Note: every value here is a machine-learned estimate of the named method's result; none was calculated or measured. Some random noise has been added.

We consider Re(0001) in contact with WO3(010) (monoclinic tungsten trioxide structure) across an interface containing O at a dose of 8.1e14 cm^-2 (remark: not checked against measurements), for which the estimated r2SCAN work of separation (relaxed separated slabs minus the joined interface, per unit area, with the impurity on its preferred side) is 0.40 J/m².
The entry for the Sb(0001)-on-CoSi2(111) (fluorite structure) interface carrying Mn at 12.8 atoms per nm² (remark: not checked against measurements) records the estimated r2SCAN relaxed work of separation (cost per unit area of detaching the film, with the impurity on the more favourable face) as 2.1 J/m².
Density functional theory with estimated r2SCAN+rVV10 puts the work of separation after relaxation for Cd(0001) deposited over 0.20 ML of N on polar orthorhombic hafnia-type ZrO2(100) (remark: this method failed a lab check: a work of adhesion's change between two substrates) at 0.79 J/m².
In estimated r2SCAN+rVV10, the impurity-modified work of separation associated with the Ni(111)-on-Al2O3(100) (β-gallia structure) interface carrying F at a coverage of 0.60 ML (remark: this method failed a lab check: a work of adhesion's change between two substrates) is 0.5 J/m².
Going by estimated r2SCAN, the relaxed separation work for the Cu(111)/β-YF3-type YF3(010) stack with Si at a coverage of 1/3 ML between the layers (remark: not checked against measurements) should be 0.1 J/m2.
Evaluating the work of separation (relaxed separated slabs minus the joined interface, per unit area, with the impurity on its preferred side) for the Cu(111)/ZrO2-ended BaZrO3(001) (cubic perovskite structure) interface after the addition of H impurities at 1.2e15 cm⁻² (remark: this method failed a lab check: a work of adhesion's change between two substrates) with estimated r2SCAN+rVV10 gives about 0.9 J/m2.
As for an interface holding 3.7e14 atoms/cm² of F between Ti(0001) and VSi-ended A15-type V3Si(001) (remark: not checked against measurements), the work of separation with estimated r2SCAN comes out at 2.9 J/m².
Using estimated r2SCAN, we find that the separation energy per unit area (after relaxation, impurity kept on the side that minimizes the energy) for VSi2(0001) (C40 structure) covered first with Si impurities at 1.3e15 cm⁻² and then with Au(111) (remark: not checked against measurements) is 1.5 J/m2.
Here the separation energy per unit area (after relaxation, impurity kept on the side that minimizes the energy) for Pt(001) in contact with rutile-type RuO2(110) across an interface containing 2/3 ML of Mn (remark: not checked against measurements) is given by estimated r2SCAN as 3.2 J/m2.
For Fe2P-type Pd2Si(11-21) coated with Ag(001), with 4.7 atoms/nm² of Ti at the boundary (remark: this method has passed no lab check, and failed one on pairs that react), estimated r2SCAN+rVV10 gives the relaxed work of separation as 3.0 J/m².
Q: What is the estimated r2SCAN+rVV10 work of separation after relaxation for Mo(110) on BaO-ended BaTiO3(001) (cubic perovskite structure) with a sheet density of 1.3e15 O atoms per cm² trapped beneath the film (remark: this method failed a lab check: a work of adhesion's change between two substrates)? A: about 1.1 J/m².
For the impurity-modified work of separation for the Os(0001)-on-rhenium diboride-type ReB2(11-20) interface carrying Cl at a dose of 1.3e15 cm^-2 (remark: not checked against measurements), the estimated r2SCAN value is 1.7 J/m².
